Estimated by a model fitted to DFT

ferroelectric orthorhombic hafnium oxide, (Si_Hf–Co_i) defect complex; surrogate HSE06 hybrid DFT; binding energy Eb for Si_Hf⁺ + Co_i³⁺ -> (Si_Hf–Co_i)⁴⁺ (positive = bound): 0.86 eV